We used a machine-learned model to estimate what the named method would give for every value below; these are not calculations or measurements. Some random noise has been added.

The ML-estimated DFT-HSE06 binding energy (positive if they attract) (between neutral defects) for interstitial Ag next to interstitial Li in wurtzite ZnO (P63mc) is about 0.7 eV.
In the case of a F(S)-F(S) pair in 2H-WS2, the binding energy (positive if they attract) (between neutral defects) from ML-estimated DFT-HSE06 is 0.5 eV.
As for antimony replacing carbon neighboring tin replacing silicon in 4H-SiC, the binding energy Eb (positive if bound) for neutral defects with ML-estimated DFT-HSE06 comes out at 0.0 eV.
Within the ML-estimated DFT-HSE06 approximation, the association energy (positive if bound) for neutral defects for the copper–niobium complex (Cu_i–Nb_Ti) in tetragonal strontium titanate (I4/mcm) takes the value 0.41 eV.
Property: binding energy (positive if they attract) (between neutral defects); system: interstitial Au next to interstitial Hf in 3C-SiC (F-43m); ML-estimated DFT-HSE06 value: 2.73 eV.
Note on a defect pair of substitutional strontium on the tin site and aluminum at an interstitial site in α-SnO: binding energy (positive if they attract) (between neutral defects) with ML-estimated DFT-HSE06 is about 0.7 eV.
